Estimates for ideal, clean interfaces

hexagonal carbon (0001) deposited on hexagonal LaGa2 (0001) was studied in ML-r2SCAN+rVV10, where its interface separation energy equals 1.46 J m⁻².
tetragonal dimolybdenum nitride (001) deposited on orthorhombic SrSi6N8 (110) was studied in ML-r2SCAN+rVV10 (remark: this method failed a lab check: work of separation), where its interface separation energy equals 2.88 J m⁻².
Within ML-r2SCAN+rVV10, hexagonal Pt2Ge (10-11) deposited on cubic Mo3Al2C (100) is found to have an interface separation energy of 3.82 J m⁻².
hexagonal scandium diboride (10-11) deposited on tetragonal Si3Ge (112) [diamond structure (110)] was studied in ML-r2SCAN+rVV10 (remark: this method failed a lab check: work of separation), where its interface separation energy equals 2.5 J m⁻².
Within ML-r2SCAN+rVV10, barium (110) deposited on calcium oxide (001) (remark: this method failed a lab check: a work of adhesion's change between two substrates) is found to have a work of interfacial separation per unit area of 0.42 J m⁻².
Within ML-r2SCAN+rVV10, cubic TiRe (100) deposited on monoclinic Nb2Se (001) is found to have an interface separation energy of 2.74 J m⁻².
cubic sodium fluoride (100) deposited on tetragonal NbBO4 (110) was studied in ML-r2SCAN+rVV10, where its interface separation energy equals 0.22 J m⁻².
I41/amd TiO2(112) on R-3m Bi2Te2S(0001) was studied in ML-r2SCAN+rVV10, where its interface separation energy equals 0.24 J m⁻².
Ti(0001) on B-ended ScB2(0001) (aluminium diboride structure) was studied in ML-r2SCAN+rVV10 (remark: this method has passed no lab check, and failed one on pairs that react), where its work of interfacial separation per unit area equals 7.07 J m⁻².
cubic SnF3 (100) deposited on cubic lithium fluoride (100) was studied in ML-r2SCAN+rVV10, where its interface separation energy equals 0.24 J m⁻².
P21/m V2O5(001) on Pna21 ZnGeN2(100) was studied in ML-r2SCAN+rVV10, where its interface separation energy equals 0.74 J m⁻².
hexagonal BaAgSb (0001) deposited on trigonal BaMg2Bi2 (0001) was studied in ML-r2SCAN+rVV10, where its interface separation energy equals 0.97 J m⁻².